| Formula | Space group | Method | Result |
|---|---|---|---|
| Ba6H26Mg7 | C2/m, no. 12 | ML-HSE06 | ε∞ 3.98 |
| AlO6Sn2Ta | R3, no. 146 | ML-r2SCAN | electronic contribution to the dielectric constant from r2SCAN 4.60 |